Output of a DFT surrogate for materials that may not exist (not simulated directly)

Formula; Symmetry; Case; Theory; Remark; Result
Sr5LaMg3Zn3Ag; Amm2; -; ML-r²SCAN; -; plasma energy 2.60 eV
stannite Ag₂CdSnS₄; -; Hᵢ center; ML-r²SCAN with HSE06 band edges; further charges may be stable; (+/0) thermodynamic transition level above the valence band edge 1.26 eV
lithium cadmium chloride (Li₂CdCl₄); Imma; -; ML-DD-r²SCANH with spin-orbit coupling; -; estimated bandgap energy 6.96 eV
calcium rhodium oxide (CaRh₄O₈); R3̄m; -; ML-HSE; -; estimated bandgap energy 0.00 eV
CuAu(101)/MgGa₂O₄(001); -; -; ML-r²SCAN+rVV10; this method failed a lab check; ideal work of separation 0.81 J/m2
hexagonal Ta₂GaC(0001)/cubic SrTiO₃(100); -; -; ML-r²SCAN+rVV10; this method failed a lab check; ideal work of separation 2.85 J/m2
intermetallic Ti₂Mo₃Al₅; Cm; (010)-oriented surface; ML-RPBE; -; RPBE adsorption energy of C 1.37 eV
orthorhombic GeSe(100)/cubic AlP(111)A; -; -; ML-r²SCAN+rVV10 with HSE06 band edges; -; valence band offset of GeSe with respect to AlP 0.55 eV